Surrogate-model predictions

According to estimated r2SCAN+rVV10, Fm-3m Au(100) on P-3m1 La2O3(0001) (remark: this method failed a lab check: work of separation) has a work of separation of 0.82 J/m².